Surrogate-model predictions

formula & case & method & neutral binding energy [eV] \\
\hline
β-Ga2O3 & 1NN complex of a vacancy left by a missing O atom with one N atom in an interstitial position & surrogate HSE06 & 1.63 \\